Predictions of a model fitted to DFT.

ML-r2SCAN+U and HSE06 run on Pd2Mn(H2P2O7)2·2H2O (P-1, no. 2) finished: static dielectric constant κ = 5.70
ML-r2SCANh run on Al2 O1 Sb2 Sr1 (R3m, no. 160) finished: static dielectric constant κ = 11.9